| crystal | symmetry | case | method | remark | result |
|---|---|---|---|---|---|
| a-Zr–Al–Nb–Si–O (16.7 at.% Zr, 9.9 at.% Al, 5.5 at.% Nb, 2 at.% Si and 65.9 at.% O) | - | - | ML-r2SCAN+rVV10 | a learned potential made the glass | ΔEf -3.35 eV per atom |
| Be15CoO16 | No. 8 | - | ML-DFT (r2SCAN) | - | average electron effective mass 30 m_0 |
| I4mm BaSrTi2O6(100) [perovskite (110)] on Fd-3m C(100), fit 4 | - | - | ML-r2SCAN+rVV10 with HSE06 band edges | - | valence band offset Ev(BaSrTi2O6) − Ev(C) -2.06 eV |
| GaLaS5Sr2 | No. 36 | - | ML-r2SCAN+rVV10 | - | effective mass of holes 1.48 m_0 |
| HfZr2Cl6 | Cm | interstitial Se | an ML model of the study of a defect (r2SCAN+rVV10, against HSE06's band edges) | further charges may be stable | defect formation enthalpy at mid-gap EF under the growth conditions most favourable to the defect 2.24 eV |
| BLaNRu | No. 129 | - | ML-DFT (r2SCAN) | - | estimated band gap 0.00 eV |
| AgAuK4Sb2 | No. 12 | - | ML-r2SCAN+rVV10 | - | average electron effective mass 0.38 m_0 |
| S in Cu at 500 K | - | - | ML-DFT (r2SCAN) | - | GB segregation free energy -1.00 eV |